Rough figures, taken from calculations and perturbed at random

A nearest-neighbor Ti_Al–Y_Al pair in alpha-Al2O3 (space group R-3c) was studied in approximate HSE06, where its (-2/-1) double acceptor level above the valence band equals 7.65 eV. Within approximate HSE06, a nearest-neighbor In_Zn–N_O pair in B4 ZnO is found to have a (0/+1) donor level above the valence band of 0.2 eV. A nearest-neighbor Ga_Si–Ga_Si pair in 4H-SiC (space group P63mc) was studied in approximate HSE06, where its (-1/0) acceptor level above the valence band equals 0 eV. A nearest-neighbor C_O–Hf_Ga pair in monoclinic Ga2O3 was studied in approximate HSE06 (remark: the host may rearrange around C_O–Hf_Ga(+2)), where its (+1/+2) double donor level above the valence band equals 1.67 eV. N on O's site next to Zn on Sn's site in rutile SnO2 (space group P42/mnm) was studied in approximate HSE06 (remark: N_O–Zn_Sn(+5) may not be converged), where its (+3/+5) transition level above the valence band equals 0.15 eV. Cl on S's site next to F on S's site in 2H-MoS2 (space group P63/mmc) was studied in approximate HSE06, where its (-1/0) acceptor level above the valence band equals 1.09 eV. Within approximate HSE06, a nearest-neighbor F_O–N_O pair in HfO2 (space group Pca21) is found to have a (0/+1) donor level above the valence band of 1.32 eV. Within approximate HSE06, N on O's site next to Sr on Hf's site in HfZrO4 (space group Pc) (an ordered alloy) is found to have a (0/+1) donor level above the valence band of 1.89 eV. Within approximate HSE06, a nearest-neighbor Mg_Si–H_i pair in β-Si3N4 is found to have a (-1/0) acceptor level above the valence band of 0.67 eV. Within approximate HSE06, Bi on Si's site next to P on Si's site in diamond cubic Si (space group Fd-3m) is found to have a (0/+1) donor level above the valence band of 0.6 eV. P on Si's site next to a vacancy of O in alpha-quartz SiO2 (space group P3221) was studied in approximate HSE06 (remark: P_Si–v_O(-3) is lower with its parts further apart; P_Si–v_O(-3) may not be converged; at or just beyond a band edge in HSE06), where its (-3/-1) transition level above the valence band equals 7.42 eV. A nearest-neighbor C_B–C_N pair in hexagonal BN was studied in approximate HSE06, where its (-1/0) acceptor level above the valence band equals 5.27 eV. Mg on Ti's site in anatase TiO2 (space group I41/amd) was studied in approximate HSE06 (remark: the host may rearrange around Mg_Ti(+1)), where its (0/+1) donor level above the valence band equals 1.01 eV. A nearest-neighbor Ge_Zr–Ge_Zr pair in m-ZrO2 was studied in approximate HSE06, where its (0/+1) donor level above the valence band equals 0.45 eV. A nearest-neighbor Si_Ge–H_i pair in diamond-cubic Ge (space group Fd-3m) was studied in approximate HSE06, where its (-1/+1) transition level above the valence band equals 0.67 eV. A nearest-neighbor v_F–H_i pair in α-CaF2 was studied in approximate HSE06 (remark: the atom fills the vacancy; at or just beyond a band edge in HSE06), where its (-2/0) transition level above the valence band equals 10.06 eV. Within approximate HSE06, a nearest-neighbor Hf_Al–v_Al pair in w-AlN is found to have a (-1/0) acceptor level above the valence band of 2.04 eV. Within approximate HSE06, a Si_Hf center in zircon-type HfSiO4 (remark: the host may rearrange around Si_Hf(+2)) is found to have a (+1/+2) double donor level above the valence band of 0.36 eV. A nearest-neighbor As_N–Mn_Ga pair in wurtzite GaN was studied in approximate HSE06, where its (-1/0) acceptor level above the valence band equals 2.51 eV.